formula	space group	functional	remark	result
Sr31La2Lu2O37	Cmmm	ML-r²SCAN	-	electronic contribution to the dielectric constant 3.46
amorphous As29Ge7Se64	-	ML-r²SCAN with HSE06's shift	a learned potential made the glass; this method failed a lab check	estimated Tauc-plot optical bandgap 1.66 eV
RbLuF4	Cmcm, #63	ML-r²SCAN	-	hole effective mass 9.5 mₑ
a-Al0.49W0.34Hf0.17O2.1	-	ML-r²SCAN with HSE06's shift	a learned potential made the glass; this method failed a lab check	estimated Tauc-plot optical bandgap 4.30 eV